# Properties predicted by machine learning (not simulated directly)

Crystal, Symmetry, Functional, ε1 at 633 nm
Ge4Te2OS, Fmm2, ML-r²SCAN+rVV10, 8
BaNi2Si2, P4/nmm, ML-r2SCAN, -4
FeLaNiO6Zn, Amm2, ML-r²SCAN+U, 4
Ca2ScY, P4mm, ML-r2SCAN, -9
SrCa3Ag12P8, Pmm2, ML-r2SCAN, 11
Al3Ti2V, Cmmm, ML-r2SCAN, 1
AuBa2IrN, P4/mmm, ML-r²SCAN+rVV10, 0
ISn2Th4, I4/mmm, ML-r2SCAN, 2